Rh(001) on NiSi2(111) (fluorite structure) by ML-r²SCAN+rVV10 (remark: this method failed a lab check) → work of separation 4.72 J/m²
Ir(001) on MoC(10−10) (tungsten carbide structure) by ML-r²SCAN+rVV10 (remark: this method failed a lab check) → work of separation 5.70 J/m²
B-terminated ScB₂(11−21)/In(101) interface by ML-r²SCAN+rVV10 (remark: this method failed a lab check) → work of separation 1.95 J/m²
B₂O₃(01−11)/Au(001) interface by ML-r²SCAN+rVV10 (remark: this method failed a lab check) → work of separation 0.34 J/m²